ML-r²SCAN+rVV10 with HSE06 band edges gives a pyroxene-type BiGaO₃(010)/tetragonal SnO₂(110) heterostructure a valence offset (film less substrate) of 2.4 eV.
ML-r²SCAN+rVV10 with HSE06 band edges gives a monoclinic ScNbO₄(111̄)/orthorhombic Sc₂Se₃(001) heterostructure a valence offset (film less substrate) of -3.2 eV.